Estimates from a network trained on simulations for possibly hypothetical materials (not calculations)

- KRhO2 [R-3m], 300 K: ML-DFT-r2SCAN median lifetime (heat carriers) 10.4 ps
- Nd3MgGaS7 [P6_3], 300 K: ML-DFT-r2SCAN median lifetime (heat carriers) 16.2 ps
- Hf14CdCu16O38 [C2/c], 300 K: ML-DFT-r2SCAN median lifetime (heat carriers) 18.5 ps
- BeGeNO [I-42d], at 300 K: ML-DFT-r2SCAN median lifetime (heat carriers) 27.7 ps